These calculated values have been blurred a little, so none is exact

According to approximate HSE06, the V_O defect adjacent to La on the Hf sublattice in monoclinic HfO2 [P21/c] (remark: at or just beyond a band edge in HSE06) has a ε(-2/-3) − E_V of 5.54 eV.